Estimated by a model fitted to DFT

Formula; Theory; Remark; Result
film of Y(0001) on Mo2N(001) (anti-anatase type); surrogate r2SCAN+rVV10; this method has passed no lab check, and failed one on pairs that react; work of interfacial separation per unit area 3.21 J/m2
film of Bi(0001) on Nb2O5(110) (B-type pentoxide type); surrogate r2SCAN+rVV10; this method failed a lab check: a work of adhesion's change between two substrates; work of interfacial separation per unit area 0.4 J/m2
hexagonal BaAg5(0001) on top of hexagonal BaAgSb(0001); surrogate r2SCAN+rVV10; this method failed a lab check: work of separation; interface separation energy 0.84 J/m2
P4/mmm MnPt(101) on P-3m1 HfS2(0001); surrogate r2SCAN+rVV10; this method failed a lab check: work of separation; interface separation energy 0.83 J/m2
tetragonal Ti5Se4(100) on top of trigonal ThCu2P2(0001); surrogate r2SCAN+rVV10; this method failed a lab check: work of separation; interface separation energy 0.67 J/m2
cubic LaTe(100) on top of hexagonal Ti(10-10); surrogate r2SCAN+rVV10; -; interface separation energy 2.11 J/m2
cubic ZrRh3(110) on top of hexagonal TaS2(0001); surrogate r2SCAN+rVV10; -; interface separation energy 2.27 J/m2
film of Mg(0001) on ZrO2(111) (baddeleyite structure); surrogate r2SCAN+rVV10; this method failed a lab check: a work of adhesion's change between two substrates; work of interfacial separation per unit area 0.8 J/m2
orthorhombic TiGe2(010) on top of rhombohedral NaHF2(01-12); surrogate r2SCAN+rVV10; this method failed a lab check: work of separation; interface separation energy 0.35 J/m2
monoclinic ZrMo2O8(001) on top of cubic LaN(100); surrogate r2SCAN+rVV10; -; interface separation energy 1.07 J/m2
P21/c La2Si2O7(011) on P4/nmm SnO(001); surrogate r2SCAN+rVV10; -; interface separation energy 0.32 J/m2
Pm-3m LaSn3(110) on Cmcm CaAg(010); surrogate r2SCAN+rVV10; -; interface separation energy 1.73 J/m2